tetragonal Au4ZnLaBa [P-42m]
functional: ML-r²SCAN
colour parameter L*: 76

hexagonal Ga2Pt3Y [P6/mmm]
functional: ML-r²SCAN
colour parameter L*: 79

monoclinic Li6SnTe6Pd9 [C2/m]
functional: ML-r2SCAN+rVV10
colour parameter L*: 68

orthorhombic IrMgSi4 [Cmcm]
functional: ML-r²SCAN
colour parameter L*: 77

tetragonal AlSc4Ti [P4/mmm]
functional: ML-r²SCAN
colour parameter L*: 75

hexagonal Si2AlN [P63/mmc]
functional: ML-r²SCAN
colour parameter L*: 72

Ba3Ga4Ge9Ir6 [Immm]
functional: ML-r²SCAN
colour parameter L*: 74

rhombohedral V6O3N [R3]
functional: ML-r²SCAN
colour parameter L*: 80

hexagonal AmLu10YN8 [P63/mmc]
functional: ML-r²SCAN
colour parameter L*: 65

ZrTiPd2Ge4 [P4mm]
functional: ML-r²SCAN
colour parameter L*: 80

Ir3In2S2 [R-3m]
functional: ML-r²SCAN
colour parameter L*: 74

tetragonal TaAs [P4/nmm]
functional: ML-r2SCAN+rVV10
colour parameter L*: 77

monoclinic Al2Sr9Ge6N7 [C2/m]
functional: ML-r2SCAN+rVV10
colour parameter L*: 62

rhombohedral NbAg3Ca3P2 [R3m]
functional: ML-r²SCAN
colour parameter L*: 72

TiW2Ge6 [C222]
functional: ML-r²SCAN
colour parameter L*: 80

tetragonal AuNiZn4Zr2 [P4mm]
functional: ML-r²SCAN
colour parameter L*: 77

Nb2AuAl2 [P-4m2]
functional: ML-r²SCAN
colour parameter L*: 77

rhombohedral Cu3PdBa2 [R-3m]
functional: ML-r²SCAN
colour parameter L*: 74

rhombohedral Sn2Ag2Ca2Ba [R-3m]
functional: ML-r²SCAN
colour parameter L*: 76

ScGa2Cu3 [P4/mmm]
functional: ML-r²SCAN
colour parameter L*: 78

Ta4Ir5Ga [Pmmm]
functional: ML-r²SCAN
colour parameter L*: 76

orthorhombic Ni3In2Zn3 [Cmcm]
functional: ML-r²SCAN
colour parameter L*: 78

tetragonal ZnNiMg2Ba [P4/mmm]
functional: ML-r²SCAN
colour parameter L*: 76

orthorhombic Zn9Pt2Ba3 [Immm]
functional: ML-r²SCAN
colour parameter L*: 79

ScTi2Pd8 [C2/m]
functional: ML-r²SCAN
colour parameter L*: 79

tetragonal Fe6TmPd [I4/mmm]
functional: ML-r²SCAN
colour parameter L*: 80

Hf4Cu4B3C [P4/mmm]
functional: ML-r²SCAN
colour parameter L*: 75

trigonal Pd7Zr10 [P-31m]
functional: ML-r²SCAN
colour parameter L*: 80

tetragonal PdRhMgSb [P4/nmm]
functional: ML-r²SCAN
colour parameter L*: 70

orthorhombic Ta3YN4 [Cmmm]
functional: ML-r²SCAN
colour parameter L*: 91

orthorhombic Pt2Pd14CuMnY5 [Pmmm]
functional: ML-r²SCAN
colour parameter L*: 78

BaCo2SbF8 [P-1]
functional: ML-r2SCAN+U
colour parameter L*: 39